Estimates for ideal, clean interfaces

Within ML-r2SCAN+rVV10, Fm-3m Co(100) on Pmn21 AgCu2PS4(110) (remark: this method failed a lab check: work of separation) is found to have a work of separation of 2.3 J/m^2.
Ti₅Se₄(110) grown on ZnGeO₃(0001) was studied in ML-r2SCAN+rVV10 (remark: this method failed a lab check: work of separation), where its work of separation equals 0.8 J/m^2.
I41/a ZrGeO4(112) on I41/amd ThSiO4(100) was studied in ML-r2SCAN+rVV10, where its work of separation equals 2 J/m^2.
a Re(0001) coating on MoO₃(100) was studied in ML-r2SCAN+rVV10 (remark: this method failed a lab check: a work of adhesion's change between two substrates), where its work of separation equals 1.3 J/m^2.
Within ML-r2SCAN+rVV10, P42/mnm CoGa3(111) on P42/mnm FeGa3(111) (remark: this method failed a lab check: work of separation) is found to have a work of separation of 2.4 J/m^2.
Within ML-r2SCAN+rVV10, P4/mmm Sr2Nb5O9(001) on P4mm BaTiO3(100) (remark: this method failed a lab check: work of separation) is found to have a work of separation of 3.4 J/m^2.
Within ML-r2SCAN+rVV10, NbIr₃(100) grown on CaZnF₄(001) (remark: this method failed a lab check: work of separation) is found to have a work of separation of 2 J/m^2.
Na(110) on YVO4(100) (zircon structure) was studied in ML-r2SCAN+rVV10 (remark: this method failed a lab check: a work of adhesion's change between two substrates), where its work of separation equals 0.8 J/m^2.
Within ML-r2SCAN+rVV10, AgScO₂(0001) grown on SiC(111)A (F-43m) is found to have a work of separation of 2.5 J/m^2.
Within ML-r2SCAN+rVV10, Be(10-11) grown on Sr₃P₂O₈(01-15) (remark: this method failed a lab check: work of separation) is found to have a work of separation of 0.9 J/m^2.
Within ML-r2SCAN+rVV10, I4/mmm HfH2(101) on Fm-3m Au(110) is found to have a work of separation of 2.5 J/m^2.
P-4m2 AlInAs2(001) [zincblende (100)] on F-43m TiPtGe(100) was studied in ML-r2SCAN+rVV10, where its work of separation equals 1.8 J/m^2.
Within ML-r2SCAN+rVV10, Ni₅Ge₃(100) grown on V₃Sn(111) is found to have a work of separation of 4.4 J/m^2.
Within ML-r2SCAN+rVV10, a Cr(110) coating on Mo-terminated MoB₂(0001) (remark: this method has passed no lab check, and failed one on pairs that react) is found to have a work of separation of 4.7 J/m^2.
Within ML-r2SCAN+rVV10, Co₂FeSi(111) grown on Cr₃C(010) is found to have a work of separation of 6 J/m^2.
Within ML-r2SCAN+rVV10, Fe(110) grown on Ni₂B(211) is found to have a work of separation of 4.7 J/m^2.
Within ML-r2SCAN+rVV10, Mo₃Ge(100) grown on Ni₃Si(100) is found to have a work of separation of 5 J/m^2.
Within ML-r2SCAN+rVV10, VIr₃(111) grown on cubic La(110) is found to have a work of separation of 3.4 J/m^2.
CuAu(001) grown on YCu₅(10-10) was studied in ML-r2SCAN+rVV10, where its work of separation equals 3.3 J/m^2.
CuSe₂(001) grown on TiB(101) was studied in ML-r2SCAN+rVV10, where its work of separation equals 4.2 J/m^2.
Im-3m Nb(100) on I-4 ZnAl2Te4(100) was studied in ML-r2SCAN+rVV10 (remark: this method failed a lab check: work of separation), where its work of separation equals 2.1 J/m^2.
Pm-3m ScAl3(110) on P-6m2 MoP(10-11) was studied in ML-r2SCAN+rVV10, where its work of separation equals 3.3 J/m^2.
Within ML-r2SCAN+rVV10, Hf(10-11) grown on Ti₃B₄(001) is found to have a work of separation of 3.2 J/m^2.
AlInAs₂(100) [zincblende (110)] grown on B₆As(10-11) was studied in ML-r2SCAN+rVV10, where its work of separation equals 2 J/m^2.